Estimated by a model fitted to DFT

ML-estimated r2SCAN+rVV10 predicts that LaOF(101) with a NbAs2(20-1) overlayer (remark: this method failed a lab check: work of separation) has a work of separation of 0.8 J/m2.

ML-estimated r2SCAN+rVV10 gives R3m NiS(02-21) on F-43m BeTe(110) (remark: this method failed a lab check: work of separation) a work of separation of 0.68 J/m2.

ML-estimated r2SCAN+rVV10 gives LaLuO3(001) with a Cu2SnTe3(010) overlayer (remark: this method failed a lab check: work of separation) a work of separation of 1.04 J/m2.

ML-estimated r2SCAN+rVV10 gives Pnma Ni2Si(001) on Cmc21 Ge2ON2(110) (remark: this method failed a lab check: work of separation) a work of separation of 2.63 J/m2.

ML-estimated r2SCAN+rVV10 gives Sb2Te3(0001) with a TaB2(10-12) overlayer (remark: this method failed a lab check: work of separation) a work of separation of 1.64 J/m2.

ML-estimated r2SCAN+rVV10 predicts that Ta2Si(112) with a Cu(100) overlayer has a work of separation of 3.73 J/m2.

ML-estimated r2SCAN+rVV10 gives InF3(01-12) with a TbZn(110) overlayer (remark: this method failed a lab check: work of separation) a work of separation of 3 J/m2.

ML-estimated r2SCAN+rVV10 gives ScGe(010) with a Co2AlSi2(01-11) overlayer a work of separation of 2.39 J/m2.